Estimated by a model fitted to DFT

1. Fm-3m VH2(111) on R-3c LaAlO3(0001): ML-estimated r2SCAN+rVV10 (remark: this method failed a lab check: work of separation) ideal work of separation (W_sep) 0.81 J m⁻²
2. hexagonal Hf(10-11) on top of tetragonal ZnSnP2(100): ML-estimated r2SCAN+rVV10 (remark: this method failed a lab check: work of separation) ideal work of separation (W_sep) 2.88 J m⁻²